Machine-learning estimates, not calculations

Task: estimate the ML-estimated r²SCAN+rVV10 result for hexagonal Co(10-11) on Sn(110).
Answer: work of separation (WoS) 2.54 J/m^2

Task: estimate the ML-estimated r²SCAN+rVV10 result for CaS(100) on MgAl2O4(100).
Answer: work of separation (WoS) 1.5 J/m^2